Within ML-r2SCAN+rVV10, AgSnSe2 (I4/mcm) is found to have an elastic modulus c$_{11}$ of 82 GPa.